| Formula | Symmetry | Functional | Linear pressure coefficient of E_g [meV/GPa] |
|---|---|---|---|
| BaBiF6Rb | P3, trigonal | ML-r2SCAN+U+rVV10 | 8 |
| SrAg2NiF6 | Pmmn | ML-r2SCAN+U | -20 |
| Ba3Bi4In2N4O22 | C2/c, monoclinic | ML-r²SCAN | -38 |
| As2Cu2F2H3KO8 | C2/m, monoclinic | ML-r²SCAN | -20 |